C6H20CuN10 (space group P-1) | ML-r2SCAN+rVV10 | ΘD 336 K
La2Ir2Cu (space group C2/c) | ML-r²SCAN | ΘD 184 K
intermetallic La2FeIn3 (space group Pmm2) | ML-r²SCAN | ΘD 232 K
Sc8GeSi3Te4 (space group R-3m) | ML-r2SCAN+rVV10 | ΘD 368 K
magnesium iridium rhodium germanide Mg2IrRh4Ge (space group P4/mmm) | ML-r²SCAN | ΘD 393 K
Na8Ag4Te3SeS2 (space group P4mm) | ML-r2SCAN+rVV10 | ΘD 220 K
intermetallic YRh2Cd (space group Fm-3m) | ML-r²SCAN | ΘD 293 K
MnFeHfN3 (space group P3m1) | ML-r²SCAN | ΘD 458 K
palladium platinum antimonide Pd3PtSb (space group P4/mmm) | ML-r2SCAN+rVV10 | ΘD 254 K
BaAsSe2 (space group P21/m) | ML-r2SCAN+rVV10 | ΘD 184 K
LuSCl (space group Pmmn) | ML-r2SCAN+rVV10 | ΘD 226 K
chromium niobium arsenide CrNbAs (space group P4/nmm) | ML-r²SCAN | ΘD 404 K